Properties predicted by machine learning for possibly hypothetical materials (not first-principles results):

- PbAsO2Cl in No. 19: ML-DFT (r2SCAN) r2SCAN high-frequency relative permittivity 4.3
- Mg2AsN3 in No. 36: ML-DFT (r2SCAN) high-frequency relative permittivity 4.4